triclinic Mn2VTeO6 (space group P1) was studied in ML-r²SCAN+U, where its average sound speed v_avg equals 3.59 km s⁻¹.
InGa4S8 (space group F-43m) was studied in ML-r2SCAN, where its average sound speed v_avg equals 2.34 km s⁻¹.
Within ML-r²SCAN+rVV10, C6F6CaCl2N4 (space group P21/c) is found to have an average sound speed v_avg of 1.96 km s⁻¹.
Within ML-r²SCAN+rVV10, orthorhombic La4Mo3S (space group Cmmm) is found to have an average sound speed v_avg of 2.15 km s⁻¹.
Within ML-r²SCAN+rVV10, tetragonal K2NaAlH2F4 (space group I4/mmm) is found to have an average sound speed v_avg of 3.67 km s⁻¹.
tetragonal ScMg2Al (space group P4/mmm) was studied in ML-r2SCAN, where its average sound speed v_avg equals 4.25 km s⁻¹.
triclinic CdC2O2N2H6Br2 (space group P-1) was studied in ML-r²SCAN+rVV10, where its average sound speed v_avg equals 1.71 km s⁻¹.
orthorhombic Nb4MoPtO12 (space group P222) was studied in ML-r²SCAN+U, where its average sound speed v_avg equals 3.70 km s⁻¹.
orthorhombic La3AlGe3 (space group Imm2) was studied in ML-r2SCAN, where its average sound speed v_avg equals 2.96 km s⁻¹.
Within ML-r2SCAN, ScMn2SiN (space group Cmcm) is found to have an average sound speed v_avg of 4.40 km s⁻¹.
tetragonal SrInSiF (space group P4/nmm) was studied in ML-r2SCAN, where its average sound speed v_avg equals 2.49 km s⁻¹.
Within ML-r²SCAN+U+rVV10, monoclinic Mn5SnBr12 (space group C2/m) is found to have an average sound speed v_avg of 1.71 km s⁻¹.
Ba2Mg7O18 (space group P-1) was studied in ML-r²SCAN+U, where its average sound speed v_avg equals 4.16 km s⁻¹.
Within ML-r²SCAN+rVV10, orthorhombic RuOBr2 (space group Immm) is found to have an average sound speed v_avg of 2.69 km s⁻¹.
Within ML-r²SCAN+U, Gd3Cr6CoO21 (space group I4/m) is found to have an average sound speed v_avg of 3.21 km s⁻¹.
Within ML-r2SCAN, monoclinic ZnTaRu2 (space group C2/m) is found to have an average sound speed v_avg of 3.11 km s⁻¹.
Within ML-r2SCAN, monoclinic NaInO2 (space group C2/c) is found to have an average sound speed v_avg of 3.72 km s⁻¹.
monoclinic Y6GaTe3S2 (space group C2/m) was studied in ML-r²SCAN+rVV10, where its average sound speed v_avg equals 3.13 km s⁻¹.
Ca3TiSi3 (space group C2/m) was studied in ML-r2SCAN, where its average sound speed v_avg equals 4.36 km s⁻¹.
Within ML-r²SCAN+rVV10, monoclinic La5GeS5 (space group C2/m) is found to have an average sound speed v_avg of 2.98 km s⁻¹.
Cu3Zr2 (space group C2/m) was studied in ML-r2SCAN, where its average sound speed v_avg equals 2.64 km s⁻¹.
triclinic Zn3Cr4(AsO4)6 (space group P-1) was studied in ML-r²SCAN+U, where its average sound speed v_avg equals 4.03 km s⁻¹.
Within ML-r2SCAN, cubic Pt3In8Au (space group Pm-3m) is found to have an average sound speed v_avg of 1.90 km s⁻¹.
Within ML-r2SCAN, orthorhombic Mn3Co2Ge5 (space group Cmmm) is found to have an average sound speed v_avg of 3.47 km s⁻¹.
trigonal Pd2PtZn4 (space group P31m) was studied in ML-r2SCAN, where its average sound speed v_avg equals 1.95 km s⁻¹.
Within ML-r2SCAN, rhombohedral Y12VSbO19 (space group R-3c) is found to have an average sound speed v_avg of 3.83 km s⁻¹.
hexagonal ThPtHg (space group P-62m) was studied in ML-r2SCAN, where its average sound speed v_avg equals 1.79 km s⁻¹.
Within ML-r²SCAN+rVV10, monoclinic C6H16Cl2O6As2Pb (space group C2/c) is found to have an average sound speed v_avg of 1.91 km s⁻¹.
Sr3Cu3Ag2Ge3 (space group Pmn21) was studied in ML-r2SCAN, where its average sound speed v_avg equals 2.39 km s⁻¹.
monoclinic GdMnFe2Al2 (space group Pc) was studied in ML-r2SCAN, where its average sound speed v_avg equals 3.23 km s⁻¹.
Within ML-r2SCAN, tetragonal Sr4YTa3Si8 (space group P4/n) is found to have an average sound speed v_avg of 3.46 km s⁻¹.
monoclinic AgFeIrF6 (space group P21/m) was studied in ML-r²SCAN+U, where its average sound speed v_avg equals 1.84 km s⁻¹.